This document contains no calculations or measurements, only machine-learned estimates of what each named method would give. Some random noise has been added.

The estimated HSE06 number for the neutral-pair binding energy of an interstitial Co atom paired with interstitial Cr at nearest-neighbour distance in crystalline InGaZnO4, with Ga and Zn ordered in rows is about 1.3 eV.
In estimated HSE06, the pairwise binding energy associated with the Te_S substitutional defect and a single Zn interstitial side by side in zinc-blende ZnS (remark: all defects neutral) is 0.0 eV.
Question: For the first-neighbour pair formed by Si substituting for Hf and an interstitial Ni atom in polar orthorhombic HfO2, what is the binding energy (drop in energy from two distant neutral defects to one neutral pair) in estimated HSE06? Answer: 2.5 eV.
Evaluating the complex binding energy (sum of the two neutral formation energies minus that of the neutral pair) for a pair of adjacent defects in orthorhombic Si2N2O comprising Al at an interstitial site and Cu at an interstitial site with estimated HSE06 gives 1.47 eV.
The short answer is that the estimated HSE06 pair binding energy (neutral charge states, negative if unbound) for one F atom in an interstitial position paired with a single Cl interstitial at nearest-neighbour distance in rutile GeO2 is 2.7 eV.
